Predictions of a model fitted to DFT for real and hypothetical materials (not first-principles results):

Calculations on RbK2Mg2Cl7 (I4/mmm) with ML-r2SCAN + SOC yield a CB spin splitting of 0.0 meV.